ML estimates for materials that may not exist

With ML-r2SCAN+rVV10, we obtain for Ag (001) on W5Si3 (101) (W5Si3 type) a spacing of 1.99 Å.

With ML-r²SCAN, we obtain for Sc2In3Te3Ir5Se2 (P3m1) an interband ε2 (0.5 eV) of 15.1.

With ML-r²SCAN, we obtain for BiMg2ScO6 (R3) a size of hydrostatic d of 1.38 pC/N.

Calculations on Co3Cu5 (P4/nmm) with ML-r²SCAN yield an interband ε2 (0.5 eV) of 69.

Calculations on Ca2YMg6B18 (Pmn21) with ML-r²SCAN yield a lowest plasmon of 16.3 eV.

Calculations on ZnGa2GeP4 (I-4) (for T = 300 K) with ML-r2SCAN+rVV10 yield a median speed (heat carriers) of 3.18 km/s.

Calculations on Pt2Ir3Ge (C2/m) with ML-r²SCAN yield a unscreened plasma energy of free electrons of 4.20 eV.

With ML-r2SCAN+rVV10, we obtain for Zr2Te2Se (P-3m1) a states at the Fermi level of 0.370 per eV per atom.